Machine-learning estimates, not calculations

crystal & theory & remark & interface separation energy [J/m²] \\
\hline
rock-salt PaAs (100) with a cubic NiAl (110) overlayer & ML-estimated r2SCAN+rVV10 & - & 2.2 \\
orthorhombic In$_4$Se$_3$ (010) with a cubic BeS (110) overlayer & ML-estimated r2SCAN+rVV10 & - & 0.2 \\
cubic BP (100) with an olivine-type BeAl$_2$O$_4$ (010) overlayer & ML-estimated r2SCAN+rVV10 & - & 2.9 \\
Pu2C3-type Y$_2$C$_3$ (100) with a fcc Au (100) overlayer & ML-estimated r2SCAN+rVV10 & - & 2.46 \\
orthorhombic KAuO$_2$ (001) with an antifluorite Ir$_2$P (110) overlayer & ML-estimated r2SCAN+rVV10 & this method failed a lab check: work of separation & 0.42 \\
P-4m2 AlGaAs2(100) [zincblende (110)] on P2/c ZnWO4(110) & ML-estimated r2SCAN+rVV10 & - & 1.05 \\
fluorite ThO$_2$ (111) with a tetragonal CdSiAs$_2$ (110) overlayer & ML-estimated r2SCAN+rVV10 & - & 0.64 \\
monoclinic PbTi$_3$O$_7$ (100) with an orthorhombic CaTiO$_3$ (100) overlayer & ML-estimated r2SCAN+rVV10 & - & 1.08 \\